Learned estimates of DFT results for possibly hypothetical materials

formula	space group	system	theory	remark	result
SnAg<sub>2</sub>BaS<sub>4</sub>	I222	-	ML-DFT-HSE06	-	estimated energy gap 1.35 eV
Tc<sub>2</sub>CrO<sub>8</sub>	C2/m	-	ML-r²SCAN+rVV10, from the Fermi surface	-	mean plasma frequency 1.29 eV
Ag<sub>2</sub>Co<sub>12</sub>Mg<sub>16</sub>La<sub>3</sub>	F-43m	-	ML-DFT-r2SCAN	-	formation energy 0.02 eV/atom
AlNdTeO<sub>6</sub>	P-31c	(10-10) facet, from the bulk band edges	ML-DFT-HSE06	4f levels left out	ionization energy 7.92 eV
Au<sub>4</sub>SrGe<sub>2</sub>	C2/m	-	ML-DFT-r2SCAN	-	K<sub>0</sub> 80 GPa
CoNbC<sub>2</sub>	R-3m	-	ML-DFT-r2SCAN	-	formation energy -0.04 eV/atom
Ga<sub>10</sub>Ba<sub>7</sub>	P4/mmm	-	ML-DFT-r2SCAN	-	formation energy -0.50 eV/atom
Ag<sub>2</sub>ThCs<sub>2</sub>I<sub>5</sub>N	P-1	-	ML-DFT-HSE06	-	estimated energy gap 3.23 eV
germanium-arsenic-tellurium-sulfur glass (28 at.% Ge, 6 at.% As, 15 at.% Te and 51 at.% S)	-	-	ML-r²SCAN+D3	a learned potential made the glass	estimated E<sub>gap</sub> (excl. tail states) 1.72 eV
Ru	I-43m	dilute limit of Mn doping	ML-DFT-r2SCAN	-	solution energy referenced to the solute's elemental chemical potential -0.08 eV
ordered Co<sub>3</sub>Sn<sub>0.5</sub>Si<sub>0.5</sub>	P4/mmm	-	ML-DFT-r2SCAN	-	estimated energy gap 0.00 eV
Ag<sub>2</sub>Li<sub>2</sub>Ge	R-3m	(01-18) facet	ML-RPBE	-	RPBE-calculated hydrogen adsorption energy ΔE_H* -0.03 eV
Be<sub>2</sub>Mg<sub>3</sub>S<sub>5</sub>	Cm	-	ML-DFT-r2SCAN	-	formation energy -1.43 eV/atom
β-AlGaO<sub>3</sub>/β-AlIn<sub>x</sub>Ga<sub>1−x</sub>O<sub>3</sub> (x = 0.5) heterojunction (substrate: β-Al<sub>0.5</sub>Ga<sub>1.5</sub>O<sub>3</sub>(001))	-	-	an ML model of a dielectric-dependent hybrid+SOC	this method failed a lab check	hole barrier from the first layer into the second layer -0.25 eV
Pt	-	dilute limit of Si doping	ML-DFT-r2SCAN	-	solution energy referenced to the solute's elemental chemical potential -1.40 eV
NiCuTl<sub>4</sub>Al<sub>2</sub>	F222	-	ML-DFT-r2SCAN	-	estimated energy gap 0.00 eV